Surrogate-model predictions

At the ML-r²SCAN+rVV10 level, IrSi(011) (Pnma) grown on CdS(11-20) (P6_3mc) (remark: this method failed a lab check: work of separation) shows an ideal work of separation (W_sep) of 1.2 J/m².
According to ML-r²SCAN+rVV10, In(001) (I4/mmm) grown on V3S(100) (I-42m) has an ideal work of separation (W_sep) of 2.2 J/m².